Output of a DFT surrogate for known or invented materials (not calculations).

Crystal, Space group, Theory, Result
Ba2CdWO6, P-3, ML-r2SCAN0, clamped-ion dielectric permittivity ε(∞) 4.0
MgBi2TiO6, R3, ML-r²SCAN, clamped-ion dielectric permittivity ε(∞) 5.7
C2H6BaB8O4, C2/c, ML-r2SCAN and r2SCAN+rVV10, clamped-ion dielectric permittivity ε(∞) 2.9
LiBGe2Se6, Cc, ML-r²SCAN, electronic dielectric permittivity εel (r2SCAN meta-GGA) 6.2
CuIrSiS4, Imma, ML-r2SCAN and r2SCAN+rVV10, clamped-ion dielectric permittivity ε(∞) 10
BaLa2PdO5, P4/mbm, ML-r²SCAN, clamped-ion dielectric permittivity ε(∞) 5.2
LiPH4SeO8, C2, ML-r2SCAN and r2SCAN+rVV10, clamped-ion dielectric permittivity ε(∞) 2.6
TlScS2, Pmmn, ML-r²SCAN, electronic dielectric permittivity εel (r2SCAN meta-GGA) 8
MnInF5, Immm, ML-HSE06, clamped-ion dielectric permittivity ε(∞) 2.1
C8H4BrNO3, Pna2_1, ML-r2SCAN and r2SCAN+rVV10, clamped-ion dielectric permittivity ε(∞) 3.3
CsKSn2Se3, P-1, ML-r2SCANh, clamped-ion dielectric permittivity ε(∞) 5.4
Ge7Te7RuPb7Se9, P-1, ML-HSE06, clamped-ion dielectric permittivity ε(∞) 18
BaGe2O6, P3m1, ML-r²SCAN, electronic dielectric permittivity εel (r2SCAN meta-GGA) 3.5
Ag2SnSiS4, Pmn21, ML-r²SCAN, clamped-ion dielectric permittivity ε(∞) 7.4
magnesium gallium selenide, I-42m, ML-r²SCAN, clamped-ion dielectric permittivity ε(∞) 6.1
Ge3Te3MoPb3Se6, Cc, ML-HSE06, clamped-ion dielectric permittivity ε(∞) 14